{"formula": "BaLaIr (011̄1) surface", "sg": "P3̄m1", "xc": "ML-r2SCAN+rVV10", "surface energy per unit area [J/m2]": 0.49}
{"formula": "CaAgTi(PO₄)₃", "sg": "R3c", "xc": "ML-r2SCAN", "CBM effective mass [m0]": 3.4}
{"formula": "amorphous Ge23As4Se73", "xc": "ML-r2SCAN+D3", "remark": "a learned potential made the glass", "per-atom formation energy [eV/atom]": -0.12}
{"formula": "Fr3Th2V3C4N14", "sg": "P3m1", "xc": "ML-r2SCAN", "effective mass (holes) [m0]": 2.62}
{"formula": "Al3Sc(111) on YF3(111) (β-YF3 structure)", "xc": "ML-r2SCAN+rVV10", "remark": "this method failed a lab check", "work of separation [J/m2]": 0.66}
{"formula": "amorphous Ge₀.₃Si₀.₂₃As₀.₁₆Se₀.₃₁", "xc": "an ML model of a learned potential", "specific mass [g/cm³]": 4.17}
{"formula": "Fm-3m ZrN(100) on Fm-3m BaO(100), fit 2", "xc": "ML-r2SCAN+rVV10", "remark": "this method failed a lab check", "work of separation [J/m2]": 0.78}
{"formula": "Li₂Ta₁₅Ti₅Al₆B₄₈", "sg": "R3̄m", "xc": "ML-PBEsol", "estimated band gap E_g [eV]": 0.00}
{"formula": "amorphous Si₀.₄₃B₀.₃₅Hf₀.₁₃Mg₀.₀₉O₁.₇₃₅", "xc": "ML-r2SCAN+rVV10", "remark": "a learned potential made the glass", "energy of formation ΔE_f [eV/atom]": -2.92}
{"formula": "bilayer of ZrSeTe", "xc": "ML-r2SCAN+rVV10", "remark": "this method failed a lab check", "work of separation [J/m2]": 0.300}
{"formula": "Pnnm PtGe2(101) on I-42d ZnCN2(110)", "xc": "ML-r2SCAN+rVV10", "remark": "this method failed a lab check", "work of separation [J/m2]": 0.63}
{"formula": "amorphous La₀.₆₁Si₀.₃₉O₁.₆₉₅", "xc": "ML-r2SCAN", "remark": "a learned potential made the glass", "per-atom formation energy [eV/atom]": -3.45}
{"formula": "Ca₆Nb₆Zn₃Ru₃N₅", "sg": "P1", "xc": "ML-r2SCAN", "electrical resistivity at 300 K [μΩ·cm]": 68}
{"formula": "La₄Bi₃Te (001) surface", "sg": "I4/mmm", "xc": "ML-r2SCAN", "workfunction [eV]": 3.22}
{"formula": "RbY₁₂Ge₁₀Te₂", "sg": "Cmmm", "xc": "ML-r2SCAN", "shear elastic modulus [GPa]": 39.5}
{"formula": "CaSnO3/PbGeO3 on LSAT(001)", "xc": "an ML model of a dielectric-dependent hybrid + SOC", "remark": "this method failed a lab check", "conduction band offset E_c(PbGeO₃) − E_c(CaSnO₃) [eV]": -2.78}
{"formula": "amorphous Al₀.₆₃Si₀.₂Na₀.₁₇O₁.₄₃", "xc": "ML-r2SCAN+rVV10", "remark": "a learned potential made the glass", "energy of formation ΔE_f [eV/atom]": -3.06}
{"formula": "CrTaSe4", "sg": "P2/m", "xc": "ML-r2SCAN+rVV10", "K_0 [GPa]": 35.7}
{"formula": "Pnnm NiSb2(110) on R-3m Bi2Te2Se(0001)", "xc": "ML-r2SCAN+rVV10 with HSE06 band edges", "remark": "this method failed a lab check", "electron barrier height [eV]": -0.60}
{"formula": "PdRuF₆", "sg": "R3̄", "xc": "ML-r2SCAN and HSE06", "ion-clamped dielectric constant": 3.37}
{"formula": "Ti₂K", "sg": "Fd3̄m", "case": "V_K×, K-rich", "xc": "ML-r2SCAN", "E_f [eV]": 0.67}
{"formula": "PdBi2", "sg": "Pa-3", "xc": "ML-PBEsol + SOC", "electrical resistivity at 300 K [μΩ·cm]": 36.7}
{"formula": "Ba₃WO₆", "sg": "P2₁/c", "xc": "ML-r2SCANh", "static dielectric constant": 28.3}
{"formula": "Ca₂LaV₁₅Co₉", "sg": "P222₁", "xc": "ML-r2SCAN", "ΔH_f [eV/atom]": -0.02}